Surrogate-model predictions for materials that may not exist (not simulated directly):

Task: estimate the ML-r2SCAN+rVV10 shifted to the HSE06 gap result for AsOF (space group P21).
Answer: long-wavelength refractive-index anisotropy 0.110

Task: estimate the ML-r2SCAN+rVV10 shifted to the HSE06 gap result for AlZrBr7 (space group Pc).
Answer: long-wavelength refractive-index anisotropy 0.040